Surrogate-model predictions

Task: estimate the surrogate r2SCAN+rVV10 result for hexagonal Zn(0001) on orthorhombic Ca2Sn(100) (remark: this method failed a lab check: work of separation).
Answer: work of separation 1.37 J/m²

Q: What does surrogate r2SCAN+rVV10 give for Cmc21 Ge2ON2(110) on C2/c SnNb2O6(100)?
A: The work of separation is 1.29 J/m².